Surrogate-model predictions

I-4 Cu2ZnGeTe4(100) on F-43m CuI(100); surrogate r2SCAN+rVV10; work of separation: 0.54 J/m²
film of PrH2(111) on In(110); surrogate r2SCAN+rVV10; work of separation: 1.2 J/m²